Estimated by a model fitted to DFT

Be in interstitial configuration [0] in BAs (F-43m) (zinc-blende) was studied in surrogate r2SCAN, where its migration barrier equals 0.9 eV.

Al_int in charge state -1 in HfO2 (polar orthorhombic) was studied in ML-estimated r2SCAN, where its migration barrier equals 1.53 eV.

Within estimated r2SCAN, interstitial Br diffusion in GaP (F-43m) (zinc-blende, charge -1) is found to have a rate-limiting migration barrier of 0.92 eV.

The +3 state of the interstitial P atom in YOF (R-3m) (rhombohedral) was studied in ML-predicted r2SCAN, where its migration barrier equals 1.6 eV.

Within ML-estimated r2SCAN, copper migration by the vacancy mechanism in NiSi2 (Fm-3m) (fluorite-type, on Si's site, paired with a vacancy of Si) is found to have a long-range migration barrier of 1.67 eV.

Within ML-predicted r2SCAN, vanadium migration by the interstitial mechanism in HfSiO4 (I41/amd) (zircon-type, charge +5) is found to have a migration barrier of 1.12 eV.

C-site Re with an adjacent C vacancy in charge state -1 in C (Fd-3m) (diamond-cubic) was studied in estimated r2SCAN, where its migration barrier equals 7.68 eV.

Mo_int, q = +3 in InGaAs2 (P-4m2) (ordered zinc-blende) was studied in ML-r2SCAN, where its migration barrier equals 1.21 eV.

The 0 state of Te interstitial in GaAs (F-43m) (zinc-blende) was studied in surrogate r2SCAN, where its rate-limiting migration barrier equals 0.96 eV.

Interstitial Sr [+2] in rock-salt MgO was studied in ML-estimated HSE06, where its energy barrier for diffusion (excluding formation) equals 2.21 eV.

Within surrogate r2SCAN, the C_O-V_O pair in the 0 charge state in ZrO2 (tetragonal) is found to have an energy barrier for diffusion (excluding formation) of 1.44 eV.

Within ML-predicted r2SCAN, mobile interstitial Sn [0] in 3C-SiC is found to have a rate-limiting migration barrier of 2.28 eV.